crystal & functional & result \\
\hline
cubic ZnS(111)A grown on GaAs(110) & ML-r2SCAN+rVV10 with HSE06 band edges & valence-band edge of ZnS above that of GaAs -1.41 eV \\
MgCN2(01-12) grown on YNiBi(110) & ML-r2SCAN+rVV10 with HSE06 band edges & valence-band edge of MgCN2 above that of YNiBi -3.30 eV \\
C2/m AlWO4(20-1) on P4/nmm LaCuOS(101) & ML-r2SCAN+rVV10 with HSE06 band edges & valence-band edge of AlWO4 above that of LaCuOS -1.49 eV \\
KMgF3(110) grown on Bi2Te2S(0001) & ML-r2SCAN+rVV10 with HSE06 band edges & valence-band edge of KMgF3 above that of Bi2Te2S -5.19 eV \\
hexagonal MoTe2(0001) grown on Cu2CdGeTe4(110) & ML-r2SCAN+rVV10 with HSE06 band edges & valence-band edge of MoTe2 above that of Cu2CdGeTe4 -0.30 eV \\
Fm-3m MgO(100) on C2/m Al2O3(100) & ML-r2SCAN+rVV10 with HSE06 band edges & valence-band edge of MgO above that of Al2O3 0.32 eV \\
Fm-3m CaO(100) on P2/c Lu2WO6(001) & ML-r2SCAN+rVV10 with HSE06 band edges & valence-band edge of CaO above that of Lu2WO6 0.70 eV \\
KBr(100) grown on SnSb2Te4(0001) & ML-r2SCAN+rVV10 with HSE06 band edges & valence-band edge of KBr above that of SnSb2Te4 -2.04 eV \\
P6322 CaTa4O11(11-20) on I-42d CuGaS2(101) & ML-r2SCAN+rVV10 with HSE06 band edges & valence-band edge of CaTa4O11 above that of CuGaS2 -2.80 eV \\
Fd-3m MgIn2S4(100) on P-4m2 AlInAs2(100) [zincblende (110)] & ML-r2SCAN+rVV10 with HSE06 band edges & valence-band edge of MgIn2S4 above that of AlInAs2 -1.77 eV \\
TeO3(01-12) grown on Ba2HfS4(001) & ML-r2SCAN+rVV10 with HSE06 band edges & valence-band edge of TeO3 above that of Ba2HfS4 -2.02 eV \\
MgS(100) grown on NaYS2(0001) & ML-r2SCAN+rVV10 with HSE06 band edges & valence-band edge of MgS above that of NaYS2 -1.43 eV \\
Fm-3m HfO2(110) on F-43m NbFeSb(110) & ML-r2SCAN+rVV10 with HSE06 band edges & valence-band edge of HfO2 above that of NbFeSb -3.26 eV \\
TlI(010) grown on AlAs(110) & ML-r2SCAN+rVV10 with HSE06 band edges & valence-band edge of TlI above that of AlAs -0.55 eV \\
P42/nmc ZrO2(001) on P-4m2 AlInP2(100) [zincblende (110)] & ML-r2SCAN+rVV10 with HSE06 band edges & valence-band edge of ZrO2 above that of AlInP2 -3.51 eV \\
InAs(110) grown on ScNiSb(110) & ML-r2SCAN+rVV10 with HSE06 band edges & valence-band edge of InAs above that of ScNiSb -0.86 eV \\
CaMg2As2(0001) grown on MoSe2(0001) & ML-r2SCAN+rVV10 with HSE06 band edges & valence-band edge of CaMg2As2 above that of MoSe2 1.05 eV \\
CoAl2O4(100) grown on Ge(100), fit 2 & ML-r2SCAN+rVV10 with HSE06 band edges & valence-band edge of CoAl2O4 above that of Ge -2.47 eV \\
hexagonal CdSe(10-10) grown on NbBO4(110) & ML-r2SCAN+rVV10 with HSE06 band edges & valence-band edge of CdSe above that of NbBO4 3.15 eV \\
KF(100) grown on hexagonal GaN(10-10), fit 2 & ML-r2SCAN+rVV10 with HSE06 band edges & valence-band edge of KF above that of GaN -4.07 eV \\
hexagonal CdS(10-10) grown on InGaSb2(100) [zincblende (110)] & ML-r2SCAN+rVV10 with HSE06 band edges & valence-band edge of CdS above that of InGaSb2 -1.74 eV \\
P42/mnm MgF2(101) on R-3 Ba2BiSbO6(11-20) & ML-r2SCAN+rVV10 with HSE06 band edges & valence-band edge of MgF2 above that of Ba2BiSbO6 -4.09 eV \\
YPtSb(100) grown on Ca3WO6(10-1) & ML-r2SCAN+rVV10 with HSE06 band edges & valence-band edge of YPtSb above that of Ca3WO6 4.24 eV \\
NaBr(110) grown on monoclinic Ga2O3(100) & ML-r2SCAN+rVV10 with HSE06 band edges & valence-band edge of NaBr above that of Ga2O3 0.98 eV \\
hexagonal MoTe2(0001) grown on Ga2Se3(010), fit 2 & ML-r2SCAN+rVV10 with HSE06 band edges & valence-band edge of MoTe2 above that of Ga2Se3 0.47 eV \\
SrF2(111) grown on SrNb2O6(010), fit 2 & ML-r2SCAN+rVV10 with HSE06 band edges & valence-band edge of SrF2 above that of SrNb2O6 -2.26 eV \\
AlInN2(100) [wurtzite (11-20)] grown on FeAs2(001) & ML-r2SCAN+rVV10 with HSE06 band edges & valence-band edge of AlInN2 above that of FeAs2 -1.19 eV \\
Ca2GeO4(101) grown on SrV2O6(100) & ML-r2SCAN+rVV10 with HSE06 band edges & valence-band edge of Ca2GeO4 above that of SrV2O6 2.53 eV \\
ZnO(10-10) grown on GeSb2Te4(0001) & ML-r2SCAN+rVV10 with HSE06 band edges & valence-band edge of ZnO above that of GeSb2Te4 -1.65 eV \\
K2S(111) grown on AgAlTe2(101) & ML-r2SCAN+rVV10 with HSE06 band edges & valence-band edge of K2S above that of AgAlTe2 0.15 eV \\
AlP(100) grown on SnO2(110), fit 2 & ML-r2SCAN+rVV10 with HSE06 band edges & valence-band edge of AlP above that of SnO2 2.21 eV \\
P4/nmm LaCuOS(001) on F-43m BN(100) & ML-r2SCAN+rVV10 with HSE06 band edges & valence-band edge of LaCuOS above that of BN 0.73 eV \\